Surrogate-model predictions

When a complex of bismuth in place of one carbon atom and interstitial nickel in cubic diamond (C) is calculated with surrogate HSE06 (remark: shallow levels aren't counted), the distance of the 0/-1 level below the conduction band is 1.33 eV.
We ran ML-predicted HSE06 on the F_N-V_B pair in bulk hexagonal BN (remark: shallow levels aren't counted) and found that its E_C − ε(-1/-2) is 0.92 eV.
We ran surrogate HSE06 on a complex of Fe in place of one Ga atom and Mo replacing a Ga atom in β-Ga2O3 (remark: shallow levels aren't counted) and found that its +1/0 level below the conduction band minimum is 1.13 eV.